Estimates, from a fitted model

Columns: ML-estimated Debye temperature [K]; ML-estimated bulk modulus [GPa]; ML-estimated linear thermal expansion coefficient [10⁻⁶/K]; ML-estimated modulus of elasticity [GPa]
Sc4.25Mg0.75Pb3: 241 66 15 94
LaSiNi₁₁: 385 164 12 196
BiW: 190 83 9 107
intermetallic TbTi₂Ni₁₃Ag₂: 377 164 12 192
MgRh1.25Sb0.98Ge0.02: 316 118 13 131
MgRh₃C (magnesium rhodium carbide): 342 199 10 209
Na₀.₅₁Sr₀.₄₉Cu₃Ru₄O₁₂: 518 225 9 208
Ca0.5Sr0.5Pd3P: 225 111 15 115
GdPRu₁₁ [I4/mmm, #139]: 385 256 8.0 304
Sr₂CuTe₀.₃Mo₀.₇O₆: 391 128 11 142
Zn₃Ga₂Si₆S₁₈: 311 40.1 9 55
GaPMn₅: 399 107 18 166
intermetallic LiBi₄Au: 120 49.3 20 32.3
MoO1.8F1.2: 342 49.8 16 91
intermetallic LuNi₄Bi₂: 213 116 14 104
VTiNbN: 486 211 7.4 265
B₀.₅₇Au₀.₄₃: 280 171 11 144
intermetallic Hf₀.₁Ta₀.₉: 246 184 6.8 176
YPPt: 287 134 11 148
NaOCAs: 226 19.8 25 22.9
CoGa₂Te₄ (cobalt gallium telluride): 206 36.8 10 51
intermetallic V₀.₈₁Nb₀.₁₉: 331 170 8 105
Sr₂Pb₂Ni(SO)₂: 204 55 16 80
intermetallic Hf₀.₈Co₀.₂: 209 112 9 102